Within ML-r2SCAN+rVV10, the (22-1) surface of Be3TeS2 (Cc) is found to have a surface energy σ of 0.72 J m-2.

Within ML-r2SCAN+rVV10 with HSE06 band edges, P63/mmc BaAgP(0001) on Cmcm Ta3N5(001) is found to have a valence band discontinuity ΔEv (positive if higher in the film) of 1.93 eV.

a-Se-Te-Si (40 at.% Te and 8 at.% Si, balance Se) was studied in ML-r2SCAN with HSE06's shift (remark: a learned potential made the glass; this method failed a lab check), where its estimated Tauc gap equals 0.85 eV.

Sc8Mn7TcSe3O21 (Cm) was studied in ML-HSE06, where its estimated energy gap equals 1.91 eV.

ordered Cd₀.₅Zn₀.₅Te (11-20) (P3m1, No. 156) (from the bulk band edges) was studied in ML-r2SCAN+rVV10, where its ionization energy equals 5.36 eV.

Au₂MgSc₃ (P-3m1, No. 164) was studied in ML-r2SCAN, where its bulk modulus B equals 89 GPa.

Within ML-RPBE, the (102) surface of CuHgTe2 (I-42d) is found to have a RPBE ΔE_ads(*C) of 4.27 eV.

Within ML-r2SCAN, a-SiYLaGeON (18.3 at.% Si, 9.2 at.% Y, 7.2 at.% La, 3.4 at.% Ge, 49.5 at.% O and 12.4 at.% N) (remark: a learned potential made the glass) is found to have a low-frequency dielectric constant of 13.0.

Within ML-r2SCAN, ordered Sr₀.₄Ca₀.₆ (100) (Ibam, No. 72) is found to have an E_vac − EF of 2.63 eV.

Cs2CdNiF6 (Fm-3m) was studied in ML-r2SCAN+U, where its CBM effective mass equals 0.56 m_e.

V₄RbO₂F₁₇ (P-3, No. 147) was studied in ML-r2SCAN+U, where its CBM effective mass equals 29 m_e.

Within ML-r2SCAN+rVV10 with HSE06 band edges, orthorhombic Ni₂Ge (001) on tetragonal Ca₄Bi₂O (001) (remark: this method failed a lab check) is found to have an n-type SBH of 0.81 eV.

Within ML-r2SCAN, SnAgCuBaAs (P3m1, No. 156) is found to have a plasma frequency of 4.10 eV.

Within ML-r2SCAN with HSE06 band edges, indium-site tin in WIn₆O₁₂ (R-3, No. 148) (remark: further charges may be stable) is found to have a donor level (+/0) above Ev of 3.59 eV.

An oxygen-site vacancy in SnN₂O₆ (P2₁/c, No. 14) was studied in ML-DD-RSH-CAM (remark: further charges may be stable), where its acceptor level (0/-) above Ev equals 5.04 eV.

Within ML-HSE06, oxygen-site nitrogen in ZnMg₂O₃ (Cmc2₁, No. 36) (remark: further charges may be stable) is found to have an acceptor level (0/-) above Ev of 2.43 eV.

Within ML-r2SCAN+rVV10, Ni(001) on WC-ended W2C(110) (ζ-Fe2N structure) (remark: this method failed a lab check) is found to have a work of separation W_sep of 4.61 J m-2.

CuF2 (P42/mnm) (at 300 K) was studied in ML-r2SCAN, where its phonon thermal conductivity of the isotopically pure crystal equals 7.4 W m-1 K-1.

Within ML-r2SCAN+rVV10, bilayer InSe (remark: this method failed a lab check) is found to have an ideal work of separation of 0.240 J m-2.

Within ML-r2SCAN+rVV10, bilayer ScOBr (remark: this method failed a lab check) is found to have an ideal work of separation of 0.213 J m-2.

Within ML-r2SCAN+rVV10, a-SiZrON (34.9 at.% Si, 1.5 at.% Zr, 45.9 at.% O and 17.8 at.% N) (remark: a learned potential made the glass) is found to have a mass density (ρ) of 2.62 g/cc.

a Mn₃Pt gate on amorphous Al₂O₃ was studied in ML-r2SCAN (remark: a learned potential made the glass; this method failed a lab check), where its effective work function equals 4.56 eV.

Within ML-r2SCAN, Rb₄TeGe₂O₇ (P-1, No. 2) is found to have a CBM effective mass of 1.20 m_e.

Within ML-r2SCAN+rVV10 with HSE06 band edges, monoclinic As₂Se₃ (010) with an orthorhombic BaMgF₄ (010) overlayer is found to have a valence band discontinuity ΔEv (positive if higher in the film) of -4.42 eV.